According to ML-DFT (r2SCAN), cubic FePt(CN)6 [Fm-3m] (300 K) has an isotopically pure lattice thermal conductivity of 3.02 W/(m K).

According to ML-r2SCAN+rVV10, NaZnP [P-6m2] (temperature: 300) has a mean lattice thermal conductivity with one isotope of each element at 300 K by the Boltzmann equation in r2SCAN of 5.7 W/(m K).

According to ML-r2SCAN+rVV10, cubic Ca4SnP4 [P-43n] (temperature: 300) has a mean lattice thermal conductivity with one isotope of each element at 300 K by the Boltzmann equation in r2SCAN of 2.70 W/(m K).

At the ML-DFT (r2SCAN) level, hexagonal Ag8AlRh7S16 [P-6m2] (300 K) shows an isotopically pure lattice thermal conductivity of 3.9 W/(m K).

At the ML-DFT (r2SCAN) level, tetragonal ErSc3S6 [P4_32_12] shows a mean lattice thermal conductivity with one isotope of each element at 300 K by the Boltzmann equation in r2SCAN of 2.99 W/(m K).

At the ML-DFT (r2SCAN) level, orthorhombic Y6SO12 [Pnma] (300 K) shows an isotopically pure lattice thermal conductivity of 3.8 W/(m K).

At the ML-DFT (r2SCAN) level, tetragonal Ra2Ti3Ga2O11 [I-4] (300 K) shows an isotopically pure lattice thermal conductivity of 1.90 W/(m K).

At the ML-r2SCAN+rVV10 level, orthorhombic BaSr2O3 [Immm] (300 K) shows an isotopically pure lattice thermal conductivity of 4.3 W/(m K).

At the ML-r2SCAN+rVV10 level, monoclinic HgW2Se2S2 [Pm] shows a mean lattice thermal conductivity with one isotope of each element at 300 K by the Boltzmann equation in r2SCAN of 10.2 W/(m K).

According to ML-r2SCAN+U, triclinic BaMnAlF7 [P-1] (300 K) has an isotopically pure lattice thermal conductivity of 1.33 W/(m K).

According to ML-r2SCAN+rVV10, monoclinic IrGe4As3 [C2/c] (temperature: 300) has a mean lattice thermal conductivity with one isotope of each element at 300 K by the Boltzmann equation in r2SCAN of 16.8 W/(m K).

At the ML-r2SCAN+rVV10 level, orthorhombic SrZn3Se4 [Pmn2_1] shows a mean lattice thermal conductivity with one isotope of each element at 300 K by the Boltzmann equation in r2SCAN of 1.80 W/(m K).

According to ML-r2SCAN+U, monoclinic Ti2VO6 [C2/m] (300 K) has an isotopically pure lattice thermal conductivity of 6.0 W/(m K).

At the ML-r2SCAN+rVV10 level, triclinic Rb5SnClO3 [P1] (300 K) shows an isotopically pure lattice thermal conductivity of 0.53 W/(m K).

According to ML-DFT (r2SCAN), orthorhombic AuSiNS [Pna2_1] (temperature: 300) has a mean lattice thermal conductivity with one isotope of each element at 300 K by the Boltzmann equation in r2SCAN of 8.7 W/(m K).

At the ML-r2SCAN+rVV10 level, monoclinic MgBeZnO3 [C2] shows a mean lattice thermal conductivity with one isotope of each element at 300 K by the Boltzmann equation in r2SCAN of 21.7 W/(m K).

According to ML-DFT (r2SCAN), orthorhombic Co2Si3Te3S2 [Pnma] has a mean lattice thermal conductivity with one isotope of each element at 300 K by the Boltzmann equation in r2SCAN of 5.6 W/(m K).

According to ML-r2SCAN+U, monoclinic strontium manganese pyrophosphate (SrMnP2O7) [P2_1/c] (300 K) has an isotopically pure lattice thermal conductivity of 1.97 W/(m K).

According to ML-DFT (r2SCAN), rhombohedral ThPF [R-3m] (300 K) has an isotopically pure lattice thermal conductivity of 6.9 W/(m K).

According to ML-r2SCAN+rVV10, BaSr2CaS4 [P2/m] (at 300 K) has an isotopically pure lattice thermal conductivity of 5.2 W/(m K).

According to ML-DFT (r2SCAN), cubic Ba2AlIO6 [Fm-3m] (300 K) has an isotopically pure lattice thermal conductivity of 5.8 W/(m K).

At the ML-DFT (r2SCAN) level, monoclinic Gd2GaScO6 [P2_1/c] (temperature: 300) shows a mean lattice thermal conductivity with one isotope of each element at 300 K by the Boltzmann equation in r2SCAN of 5.2 W/(m K).

According to ML-r2SCAN+rVV10, orthorhombic Sc2BeSiSe6 [Fddd] has a mean lattice thermal conductivity with one isotope of each element at 300 K by the Boltzmann equation in r2SCAN of 2.80 W/(m K).

According to ML-DFT (r2SCAN), Cu2ScInO4 [P-3m1] (at 300 K) has an isotopically pure lattice thermal conductivity of 22.2 W/(m K).

At the ML-DFT (r2SCAN) level, CsRbY2Cd2Se6 [Imm2] shows a mean lattice thermal conductivity with one isotope of each element at 300 K by the Boltzmann equation in r2SCAN of 0.98 W/(m K).

At the ML-DFT (r2SCAN) level, trigonal BaCdSe2S [P-31m] (temperature: 300) shows a mean lattice thermal conductivity with one isotope of each element at 300 K by the Boltzmann equation in r2SCAN of 1.04 W/(m K).

At the ML-DFT (r2SCAN) level, tetragonal ZnBeTe2 [P-4m2] (temperature: 300) shows a mean lattice thermal conductivity with one isotope of each element at 300 K by the Boltzmann equation in r2SCAN of 23.5 W/(m K).

At the ML-DFT (r2SCAN) level, trigonal RbSrScBr6 [P-31c] (temperature: 300) shows a mean lattice thermal conductivity with one isotope of each element at 300 K by the Boltzmann equation in r2SCAN of 0.37 W/(m K).

According to ML-DFT (r2SCAN), triclinic Sr7MgPt2O12 [P1] (300 K) has an isotopically pure lattice thermal conductivity of 2.99 W/(m K).

At the ML-DFT (r2SCAN) level, triclinic K3Ce3HfGa7Te10S8 [P-1] shows a mean lattice thermal conductivity with one isotope of each element at 300 K by the Boltzmann equation in r2SCAN of 0.71 W/(m K).

According to ML-DFT (r2SCAN), tetragonal Rb4NpF10 [I4/m] (300 K) has an isotopically pure lattice thermal conductivity of 0.89 W/(m K).

At the ML-DFT (r2SCAN) level, orthorhombic SbMg2IrO8 [Cmmm] (300 K) shows an isotopically pure lattice thermal conductivity of 18.3 W/(m K).